Surrogate-model predictions

crystal	system	theory	binding energy Eb (> 0 is attractive) for neutral defects [eV]
cubic In₂O₃	Sc_In-Oᵢ associate	ML-predicted hybrid DFT (HSE06)	0.56